Surrogate-model predictions

Within estimated HSE06, Al in place of one Ga atom paired with a Cr interstitial in wurtzite GaN is found to have an energy gain upon Al_Ga(0) + Cr_i(+2) → Al_Ga–Cr_i(+2) of 0.06 eV. Within estimated HSE06, a complex of one Fe atom in place of a host Al atom and substitutional C on the Al site at nearest-neighbour separation in sapphire (Al2O3) is found to have a pair binding energy at total charge +3 of 0.14 eV. Within surrogate HSE06, S on O's site next to S on O's site in bixbyite In2O3 is found to have a complex binding energy, S_O(0) + S_O(0) → S_O–S_O(0) of 0.21 eV. Within estimated HSE06, Sn replacing an In atom next to substitutional Zr on the Ga sublattice in InGaZnO4 [P2/m] (an ordered alloy) is found to have a binding energy of the complex formed via Sn_In(+1) + Zr_Ga(+1) → Sn_In–Zr_Ga(+2) of -0.23 eV. Within estimated HSE06, the first-neighbour pair formed by Zr on the Si sublattice and a single P atom replacing O in alpha-quartz SiO2 [P3221] is found to have a binding energy (positive if they attract) (P_O(+3) + Zr_Si(0) + h⁺ → P_O–Zr_Si(+4)) of 3.37 eV. Within ML-HSE06, an extra, interstitial beryllium atom paired with a Cr_i interstitial in C [Fd-3m] is found to have a binding energy (positive if they attract) (Be_i(0) + Cr_i(+1) → Be_i–Cr_i(+1)) of 1.94 eV. Ti replacing a Si atom next to the Si vacancy in c-Si was studied in estimated HSE06, where its binding energy in the neutral charge state equals 1.21 eV. Within ML-HSE06, a complex of a single K interstitial and Si substituting for Ga at nearest-neighbour separation in zinc-blende GaSb [F-43m] is found to have a complex binding energy, Si_Ga(+1) + K_i(+1) + 2 e⁻ → Si_Ga–K_i(0) of 0.01 eV. A complex of chlorine in place of one carbon atom and a Cl_C substitution in 4H-SiC was studied in ML-HSE06, where its binding energy (positive if they attract) (Cl_C(+3) + Cl_C(+3) → Cl_C–Cl_C(+6)) equals -3.21 eV. Ge on Al's site next to interstitial Mn in zinc-blende AlAs was studied in ML-HSE06, where its binding energy at E_F = mid-gap equals -0.31 eV. Substitutional B on the Zr sublattice paired with an O_i interstitial in monoclinic ZrO2 was studied in surrogate HSE06, where its binding energy (attraction positive) for B_Zr(0) + O_i(+2) → B_Zr–O_i(+2) equals 1.43 eV. The nearest-neighbour configuration of the F interstitial and Na at an interstitial site in wurtzite ZnO was studied in surrogate HSE06, where its pair binding energy at total charge +1 equals 0.37 eV. A complex of substitutional O on the N site and an interstitial Cu atom at nearest-neighbour separation in sinoite (Si2N2O) was studied in ML-estimated HSE06, where its binding energy of the pair in charge state +2 equals -1.02 eV. Within ML-HSE06, C on N's site next to P on B's site in bulk hexagonal BN is found to have a binding energy (positive if they attract) (C_N(-1) + P_B(+2) → C_N–P_B(+1)) of 3.62 eV. Sn at a Hf site paired with Zr replacing a Hf atom in polar orthorhombic HfO2 was studied in ML-HSE06, where its neutral complex dissociation energy equals 0 eV. Li on Sc's site next to Sb on Sc's site in cubic Sc2O3 was studied in estimated HSE06, where its binding energy associated with Li_Sc(-2) + Sb_Sc(0) → Li_Sc–Sb_Sc(-2) equals 0.29 eV. Within ML-predicted HSE06, Mg at a site normally held by In immediately neighbouring Si substituting for In in CuAu-I ordered InGaAs2 [P-4m2] (an ordered alloy) is found to have a binding energy for all-neutral constituents of 0.9 eV. Within estimated HSE06, Al on Si's site next to Ta on Si's site in beta-Si3N4 is found to have a binding energy (positive if they attract) (between neutral defects) of 3.88 eV. Within ML-HSE06, the B_Si-Zr_Si pair in zinc-blende SiGe [F-43m] (an ordered alloy) is found to have a binding energy (positive if they attract) (between neutral defects) of 0.12 eV. The Mo_Ga-F_i pair in zinc-blende GaAs was studied in ML-predicted HSE06, where its binding energy (positive if they attract) (Mo_Ga(0) + F_i(-1) → Mo_Ga–F_i(-1)) equals 0.3 eV. The first-neighbour pair formed by a single Sc atom replacing La and substitutional Fe on the La site in hexagonal La2O3 [P-3m1] was studied in ML-predicted HSE06, where its binding energy associated with Fe_La(-1) + Sc_La(0) → Fe_La–Sc_La(-1) equals 0.19 eV. Al at an In site next to Zn on the In site in cubic InP [F-43m] was studied in ML-HSE06, where its defect-pair binding energy for Al_In(0) + Zn_In(-1) → Al_In–Zn_In(-1) equals -0.03 eV. Interstitial H in the first coordination shell of substitutional Hf on the O site in HfZrO4 [Pc] (an ordered alloy) was studied in ML-HSE06, where its reaction energy gain for Hf_O(-2) + H_i(-1) → Hf_O–H_i(-3) equals 0.72 eV. Within ML-predicted HSE06 hybrid DFT, Cu replacing Y adjacent to vanadium in an interstitial position in cubic Y₂O₃ is found to have a pairing energy (isolated defects minus complex) for Cu_Y′′ + vanadiumᵢ• ⇌ (Cu_Y-vanadiumᵢ)′ of 1.8 eV. Within surrogate HSE06, the nearest-neighbour pair of a single C interstitial and the O-on-P substitution in zinc-blende GaP [F-43m] is found to have an energy lowering upon pairing, O_P(0) + C_i(0) → O_P–C_i(0) of 2.03 eV. The Be_Sn-Ti_Sn pair in rutile SnO2 was studied in estimated HSE06, where its energy released by the reaction Be_Sn(+1) + Ti_Sn(0) → Be_Sn–Ti_Sn(+1) equals 0.59 eV. A vacancy on the O sublattice adjacent to substitutional Mn on the Zr site in zircon-type ZrSiO4 was studied in estimated HSE06, where its complex binding energy for total charge -2 equals 0.52 eV. The V_Mo defect in the first coordination shell of the In-on-Mo substitution in bulk 2H-MoS2 was studied in ML-predicted HSE06, where its binding energy of the -1 complex equals 0.97 eV. Within ML-predicted HSE06, boron at a tin site paired with carbon on the oxygen site in litharge-type SnO is found to have an energy gain upon B_Sn(-1) + C_O(0) → B_Sn–C_O(-1) of 0.64 eV. A complex of a P atom occupying a Ti site and a Cr interstitial in anatase TiO2 was studied in ML-HSE06, where its fixed-charge binding energy for P_Ti(+1) + Cr_i(+6) → P_Ti–Cr_i(+7) equals 0.23 eV. The 1NN complex of a single Mo atom replacing W with interstitial Co in 2H-WSe2 [P63/mmc] was studied in ML-predicted HSE06, where its binding energy associated with Mo_W(0) + Co_i(0) → Mo_W–Co_i(0) equals -0.09 eV.